Estimated by a model fitted to DFT

## 4H-SiC, complex of aluminum at a silicon site and lithium replacing a carbon atom
ML-predicted HSE06 results
remark: shallow levels aren't counted
ε(0/-1) − E_V: 1.58 eV